SrGe<sub>0.75</sub>Ti<sub>0.25</sub>O<sub>3</sub>/KSb<sub>0.5</sub>Nb<sub>0.5</sub>O<sub>3</sub> heterojunction grown on BaTiO<sub>3</sub>(001) / an ML model of a dielectric-dependent hybrid + SOC (remark: this method failed a lab check) / valence-band edge of SrTi<sub>0.25</sub>Ge<sub>0.75</sub>O<sub>3</sub> above that of KNb<sub>0.5</sub>Sb<sub>0.5</sub>O<sub>3</sub> 0.55 eV
β-Sc<sub>0.25</sub>Lu<sub>0.25</sub>Ga<sub>1.5</sub>O<sub>3</sub>/β-AlGaO<sub>3</sub> heterojunction grown on β-In<sub>0.25</sub>Ga<sub>1.75</sub>O<sub>3</sub>(010) / an ML model of a dielectric-dependent hybrid + SOC (remark: this method failed a lab check) / valence-band edge of β-Sc<sub>0.25</sub>Lu<sub>0.25</sub>Ga<sub>1.5</sub>O<sub>3</sub> above that of β-AlGaO<sub>3</sub> 0.08 eV